ML-r2SCAN+rVV10 gives a neutral Cs vacancy in Cs9SbTe3 (Pm-3m) (Cs-rich) an energy of formation of 1.04 eV.
ML-r2SCAN+rVV10 predicts that the (001) face of monoclinic S6ScTh3 (C2/m) has an E_vac − EF of 2.88 eV.
ML-r2SCAN+rVV10 predicts that monoclinic F28InK11Zn8 (C2/m) has an average electron effective mass of 0.83 m0.
ML-DFT (r2SCAN) predicts that rhombohedral B3Y (R-3m) (remark: without LO-TO splitting) has a maximum zone-center phonon frequency (no LO-TO splitting) of 1101 cm-1.
ML-DFT (r2SCAN) predicts that K6ClF7 (P63) has an average electron effective mass of 2.58 m0.
ML-DFT (r2SCAN) gives trigonal F6InRbZr (P-31c) an average electron effective mass of 1.15 m0.
ML-r2SCAN with HSE06 band edges predicts that Pt at the P position in monoclinic O7P2Sn (P21/c) (remark: further charges may be stable) has a donor level (+1/0) above Ev of 2.11 eV.
ML-r2SCAN+rVV10 gives orthorhombic O15P4V2 (Pmn21) a mean κ_lat at 300 K with no phonon–isotope scattering (r2SCAN phonon BTE) of 1.89 W/(m K).
ML-hybrid DFT (HSE06) predicts that the (10-1) face of double perovskite Ca2InO6Ta (from the bulk band edges) has an ionization potential of 7.55 eV.
ML-hybrid DFT (HSE06) predicts that Mg at the Cu position in tetragonal Cu2MoS4 (P-42m) (remark: further charges may be stable) has a donor level (+1/0) above Ev of 0.93 eV.
ML-hybrid DFT (HSE06) predicts that rhombohedral CGeOPm4 (R-3m) (remark: 4f levels left out) has a predicted VBM–CBM gap of 0.00 eV.
ML-r2SCAN with HSE06's shift gives amorphous Ni57Ba26Si17 oxide (remark: a learned potential made the glass; this method failed a lab check) a predicted band gap energy by the Tauc method of 4.05 eV.
ML-r2SCAN+rVV10 gives a dilute Ga dopant in monoclinic Bi (C2/m) a dissolution energy from the elemental solute of 0.42 eV.
ML-r2SCAN+U gives triclinic NaO4PZn (P-1) a predicted VBM–CBM gap of 4.57 eV.
ML-DFT (r2SCAN) predicts that tetragonal NS3Sc4 (I4/mmm) has a B0 of 120 GPa.
ML-r2SCAN+rVV10 predicts that the (010) face of orthorhombic Hf3N6P (Cmc21) has an E_surf of 1.66 J m⁻².
ML-DD-RSH-CAM predicts that a Ti vacancy defect in triclinic Bi2MgO6Ti (P1) (remark: further charges may be stable) has an acceptor level (0/−1) above Ev of 1.66 eV.
ML-DFT (r2SCAN) gives tetragonal Cr3NbRh12 (P4/mmm) an elastic shear modulus of 140 GPa.
ML-DFT (r2SCAN) gives the (001) face of monoclinic CaMg4O12Zn7 (Cc) (from the bulk band edges) an ionization potential of 5.56 eV.
ML-DFT (r2SCAN) predicts that the (010) face of monoclinic MgNdO6SrTa (Pc) has an E_surf of 1.42 J m⁻².
ML-DFT (r2SCAN) gives orthorhombic CCsNO (Ima2) an average electron effective mass of 0.55 m0.
ML-r2SCANh gives rhombohedral B4Ga3O12Sc (R32) (remark: without LO-TO splitting) a maximum zone-center phonon frequency (no LO-TO splitting) of 1340 cm-1.
ML-r2SCAN+U predicts that rhombohedral MgMnO3 (R-3) has a predicted VBM–CBM gap of 2.72 eV.
ML-r2SCAN+rVV10 with HSE06 band edges predicts that a film of cubic HfPdSn(110) on SiC(111)B (F-43m) has a valence band offset (film relative to the substrate) of 1.42 eV.
ML-r2SCAN+rVV10 gives a neutral Cu vacancy in Cu3AlAs2 (P63/mmc) (Cu-rich) an energy of formation of -0.25 eV.
ML-hybrid DFT (HSE06) predicts that monoclinic Cl2PdSe6 (P21/c) has a predicted VBM–CBM gap of 1.94 eV.
ML-DFT (r2SCAN) predicts that triclinic HfO4Ti (P-1) has an optical dielectric constant calculated with r2SCAN of 5.22.
ML-DFT (r2SCAN) gives tetragonal InV2W (P4/mmm) a ħω_p of 2.89 eV.
ML-r2SCAN+rVV10 predicts that tetragonal Ca2Cl2O5Zr2 (I4/mmm) has an average electron effective mass of 0.90 m0.
an ML model of a dielectric-dependent hybrid + spin-orbit coupling gives a β-Al0.25In0.25Ga1.5O3/β-Al0.75In0.5Ga0.75O3 heterostructure, strained to β-In0.25Ga1.75O3 (010) (remark: this method failed a lab check) a valence band offset (first layer relative to the second layer) of 0.00 eV.
ML-r2SCAN+rVV10 predicts that cubic B3Ca5N6 (Im-3m) has a B0 of 95 GPa.
ML-DFT (r2SCAN) gives a neutral N vacancy in Mg3Zr4N7 (C2/m) (N-rich) an energy of formation of 3.82 eV.